# Neural-network predictions for materials that may not exist

Crystal & Space group & System & Theory & Remark & Result \\
\hline
Zr2CaN2 & C2/m & (010) surface & ML-r2SCAN+rVV10 & - & surface energy 1.43 J/m2 \\
CaGe3Se4 & Pm & temperature: 300 & ML-r2SCAN+rVV10 & - & mean lattice thermal conductivity with one isotope of each element at 300 K by the Boltzmann equation in r2SCAN 1.91 W/(m K) \\
Zn2Si3(110) slab & I4/mmm & - & ML-RPBE & - & adsorption energy of C by RPBE 2.86 eV \\
interface between Fe3Mo and a-ZrO2 & - & - & ML-r2SCAN & a learned potential made the glass & unrelaxed work of separation 2.58 J/m² \\
LiAsTe2(-221) slab & P-1 & - & ML-r2SCAN & - & surface energy 0.18 J/m2 \\
amorphous Nb75Cu25 & - & - & ML-r2SCAN & a learned potential made the glass & density 8.38 g/cm³ \\
RhLaC2 & Cc & - & ML-r2SCAN & - & estimated band gap 0.00 eV \\
beryllium sulfide & P6_3mc & - & an ML model of a calculation of effective masses (r2SCAN on HSE06's structure, without spin-orbit coupling) & - & mean hole mass 0.84 mₑ \\
PdTiN2(001) slab & P2/m & - & ML-r2SCAN & - & surface energy 1.07 J/m2 \\
CdMgTe (87.5% Cd)–MgSeTe (87.5% Te) heterointerface on a (001) In0.375Al0.625As substrate & - & - & ML-HSE06 with spin–orbit coupling & this method failed a lab check & hole barrier from the first layer into the second 0.72 eV \\
ZnCaSnF7 & P2_1/c & - & ML-r2SCAN+U & - & mean electron mass 3.2 m_e \\
amorphous Si0.68Ta0.23Ti0.09O1.486N0.419 & - & - & ML-r2SCAN & a learned potential made the glass & estimated gap with tail states 2.34 eV \\
dysprosium borate & C2/c & - & ML-r2SCANh & - & static permittivity 11.1 \\
TaYON2 & P-1 & - & ML-HSE06 & - & electronic permittivity 6.60 \\
ordered BaHf0.5Zr0.5N2 & P4/nmm & - & ML-PBEsol & - & estimated band gap 1.07 eV \\
orthorhombic V3B4 (110)/cubic TiN (100) stack & - & - & ML-r2SCAN+rVV10 & this method failed a lab check & work of separation 2.66 J/m² \\
La0.5Y0.5ScO3–PbHf0.5Ti0.5O3 heterointerface on a (001) Ba0.5Ca0.5TiO3 substrate & - & - & an ML model of a dielectric-dependent hybrid with spin–orbit coupling & this method failed a lab check & hole barrier from the first layer into the second -1.00 eV \\
WMgNi2O6 & P2_1/c & vacancy-mediated Mg self-diffusion, ion charge: 2, path: the easiest & ML-r2SCAN on a learned potential's paths & - & migration barrier 2.56 eV \\
zinc diselenite & Pbcn & O-site F & ML-r2SCAN with HSE06 band edges & further charges may be stable & transition level above valence band (+1/0) 2.41 eV \\
La3Cu5HfO14 & C2 & - & ML-r2SCAN and HSE06 & - & electronic permittivity 6.47 \\
2L-VBiTe3 & - & - & ML-r2SCAN+rVV10 & this method failed a lab check & work of separation 0.312 J/m² \\
BiLaBa2O6 & C2/m & - & ML-r2SCAN & - & electronic permittivity 4.41 \\
Pb3CaBr8 & R-3m & - & ML-HSE06 & - & estimated band gap 3.59 eV \\
PaScSe4 & R-3m & - & ML-r2SCAN & - & mean electron mass 4.1 m_e \\
amorphous 59.4MgO-21.2Al2O3-19.4SiO2 (mol%) & - & - & an ML model of a learned potential & - & density 2.81 g/cm³ \\
Sc2N & I41/amd & - & ML-HSE06 & - & estimated band gap 0.00 eV \\
amorphous Hf23Si36Se41 & - & - & ML-r2SCAN with HSE06's shift & a learned potential made the glass; this method failed a lab check & estimated Tauc gap 1.89 eV \\
Sn6Ni4Fe4ZnY2(011) slab & Pmc2_1 & - & ML-RPBE & - & adsorption energy of H by RPBE -0.58 eV \\
Li2ZnGeSe4 & I-4 & (102) surface & ML-r2SCAN+rVV10 & - & surface energy 0.56 J/m2 \\
MnMo2NbC2 & Pc & - & ML-r2SCAN & - & estimated band gap 0.00 eV \\
V2Be & I4/mcm & - & ML-HSE06 & - & estimated band gap 0.00 eV \\
GaPSe2S2 & P1 & - & ML-r2SCAN+rVV10 & - & shear modulus 18.7 GPa \\